Calculated results with some random noise added

[approximate HSE] rhombohedral lanthanum aluminate [R-3c, no. 167], hydrogen–vacancy complex (H_{i}–V_{La}): binding energy ((V_{La}–H_{i})[-2] formed from V_{La}[-3] + H_{i}[+1], energy cost of separating the pair) = 1.94 eV
[approximate HSE] zircon-type ZrSiO4, phosphorus–fluorine complex (P_{Si}–F_{O}): charge-state transition level (0/+2) referenced to the VBM = 3.96 eV
[approximate HSE] 2H-tungsten diselenide, rhenium–chlorine complex (Re_{W}–Cl_{Se}) (remark: the donor level of Re_W is probably too deep): binding energy ((Cl_{Se}–Re_{W})[0] formed from Cl_{Se}[0] + Re_{W}[0], energy cost of separating the pair) = 0.9 eV
[approximate HSE] Al2O3 [C2/m], F migration by the vacancy mechanism, θ-phase, on O's site, paired with a vacancy of O, charge +1 (remark: At the highest saddle the closed shell isn't the lowest electronic state): E_mig along [0 1 0] = 3.85 eV
[approximate r²SCAN] gallium nitride (GaN) [P63mc, no. 186], migration of the molybdenum interstitial, wurtzite, +2 charge state, unpaired electrons: 2: migration barrier within the (0 0 1) plane = 0.84 eV
[approximate HSE] diamond-cubic Ge [Fd-3m], C on Ge's site next to C on Ge's site: binding energy ((C_{Ge}–C_{Ge})[-2] formed from C_{Ge}[0] + C_{Ge}[0] + 2 e⁻, energy cost of separating the pair) = -0.57 eV
[approximate HSE] alpha-tin monoxide [P4/nmm, no. 129], sodium–fluorine complex (Na_{Sn}–F_{O}): binding energy (n-type limit, E_F = E_c, energy cost of separating the pair) = 0.72 eV
[approximate HSE] germanium dioxide (GeO2) [P3121, no. 152], migration of the tantalum interstitial, α-quartz, +2 charge state, unpaired electrons: 1 (remark: In r2SCAN a form with the displaced host atom further from the guest, or the host further rearranged, lies up to 0.3 eV below the lowest compact form): E_mig along [0 0 1] = 0.86 eV
[approximate r²SCAN] WS2 [P63/mmc], Mo migration by the interstitial mechanism, bulk 2H, charge +1, unpaired electrons: 5 (remark: r2SCAN's barrier changed by -0.10 eV from the smaller supercell to the larger, so it may not be converged in the cell's size): migration barrier within the (0 0 1) plane = 0.66 eV
[approximate r²SCAN] titanium dioxide (TiO2) [I41/amd, no. 141], migration of the hydrogen interstitial, anatase, +1 charge state: migration barrier within the (0 0 1) plane = 0.41 eV
[approximate HSE] alpha-quartz silica [P3221, no. 154], lithium–tin complex (Li_{i}–Sn_{Si}) (remark: the host may rearrange around Sn_Si–Li_i(-1)): charge-state transition level (-1/0) under the CBM = 2.5 eV
[approximate HSE] zinc-blende SiGe [F-43m, no. 216], fluorine–vacancy complex (F_{i}–V_{Si}), modeled as an ordered alloy (remark: v_Si–F_i(0) can rearrange into a lower defect; v_Si–F_i(-1) can rearrange into a lower defect): charge-state transition level (-1/0) referenced to the VBM = 0.55 eV
[approximate HSE] wurtzite aluminum nitride, vacancy–silicon complex (V_{Al}–Si_{Al}): charge-state transition level (-2/-1) referenced to the VBM = 2.2 eV
[approximate HSE] monoclinic HfO2 [P21/c], N on O's site next to Sr on Hf's site: charge-state transition level (-3/-1) referenced to the VBM = 3.03 eV
[approximate HSE] beta-gallium oxide, nitrogen–lithium complex (N_{O}–Li_{Ga}): charge-state transition level (+2/+3) referenced to the VBM = 2.19 eV
[approximate HSE] c-boron arsenide, beryllium–arsenic complex (Be_{B}–As_{B}): binding energy ((As_{B}–Be_{B})[+1] formed from As_{B}[+2] + Be_{B}[-1], energy cost of separating the pair) = 1.13 eV
[approximate HSE] disilicon dinitride oxide (Si2N2O) [Cmc21, no. 36], oxygen antisite on the nitrogen site (O_{N}) (remark: some electrons of O_N(-3) may be the host's own): charge-state transition level (-3/-1) referenced to the VBM = 6.46 eV
[approximate HSE] IGZO (InGaZnO4) [P2/m, no. 10], oxygen–aluminum complex (O_{i}–Al_{Zn}), modeled as an ordered alloy: binding energy ((Al_{Zn}–O_{i})[-1] formed from Al_{Zn}[+1] + O_{i}[-2], energy cost of separating the pair) = 2.01 eV
[approximate HSE] 4H-silicon carbide [P63mc, no. 186], vacancy–nitrogen complex (V_{Si}–N_{C}) (remark: N_C–v_Si can rearrange into a lower defect): charge-state transition level (0/+1) referenced to the VBM = -0.29 eV
[approximate HSE] zinc-blende ZnS [F-43m, no. 216], sodium–sodium complex (Na_{Zn}–Na_{Zn}): binding energy (neutral pair from neutral constituents, energy cost of separating the pair) = 2 eV
[approximate HSE] diamond cubic silicon [Fd-3m, no. 227], hydrogen interstitial (H_{i}): charge-state transition level (-1/+1) referenced to the VBM = 0.72 eV
[approximate HSE] indium oxide (In2O3) [Ia-3, no. 206], migration of the palladium interstitial, bixbyite, +2 charge state, unpaired electrons: 2 (remark: The lowest form's or the saddle's largest moves, in the smaller cell and then in HSE06, add up to over 0.8 Å, so HSE06's value is less sure; If the spin changes on the way, to 0 unpaired electrons, the barrier in r2SCAN could be as low as 1.35 eV; If the spin changes on the way, to 0 unpaired electrons, the barrier in HSE06 could be as low as 1.25 eV): energy barrier for three-dimensional migration = 2.56 eV
[approximate HSE] cubic zinc telluride, hydrogen–chlorine complex (H_{i}–Cl_{Te}) (remark: the host may rearrange around Cl_Te(-1)): binding energy (n-type limit, E_F = E_c, energy cost of separating the pair) = 0.19 eV
[approximate r²SCAN] As2 Ga1 In1 [P-4m2, no. 115], migration of the helium interstitial, ordered zinc-blende, neutral: migration barrier within the (0 0 1) plane = 0.81 eV
[approximate HSE] HZO (HfZrO4) [Pc, no. 7], tungsten–gallium complex (W_{Hf}–Ga_{Hf}), modeled as an ordered alloy (remark: some electrons of Ga_Hf–W_Hf(-4) may be the host's own; a level of Ga_Hf–W_Hf may be missing): charge-state transition level (-4/-2) referenced to the VBM = 5.32 eV
[approximate r²SCAN] zirconia (ZrO2) [P21/c, no. 14], oxygen-vacancy-assisted migration of oxygen-site fluorine, monoclinic, +3 charge state (remark: The guest and the vacancy have formal charges of one sign, so they may repel, and be kept together only by the definition): migration barrier within the (1 0 0) plane = 1.23 eV
[approximate HSE] zinc-blende ZnSe, hydrogen–indium complex (H_{i}–In_{Zn}): binding energy (neutral pair from neutral constituents, energy cost of separating the pair) = 1.93 eV
[approximate HSE] zinc-blende gallium arsenide, gallium–carbon complex (Ga_{As}–C_{As}): charge-state transition level (-2/-1) referenced to the VBM = 0.84 eV
[approximate HSE] zinc-blende aluminum arsenide [F-43m, no. 216], oxygen at the arsenic position (O_{As}): charge-state transition level (-1/0) referenced to the VBM = 1.51 eV
[approximate HSE] molybdenite (molybdenum disulfide) [P63/mmc, no. 194], vacancy–phosphorus complex (V_{Mo}–P_{S}) (remark: P_S–v_Mo(0) can rearrange into a lower defect; P_S–v_Mo(-1) can rearrange into a lower defect; P_S–v_Mo can rearrange into a lower defect): charge-state transition level (-1/0) referenced to the VBM = -0.33 eV
[approximate HSE] hexagonal La2O3 [P-3m1], Al on La's site next to a vacancy of La (remark: Al_La–v_La can rearrange into a lower defect): binding energy ((Al_{La}–V_{La})[-3] formed from Al_{La}[0] + V_{La}[-3], energy cost of separating the pair) = 0.13 eV
[approximate HSE] C [Fd-3m], Ge on C's site next to O on C's site: binding energy ((Ge_{C}–O_{C})[+2] formed from Ge_{C}[0] + O_{C}[+2], energy cost of separating the pair) = 2.04 eV